LaAg8Bi7Se8O8 [P-1] was studied in ML-DFT (r2SCAN), where its shear modulus equals 22.5 GPa.